## HgZnSeS (#160)
ML-r2SCAN+rVV10 results
estimated E_gap: 0.47 eV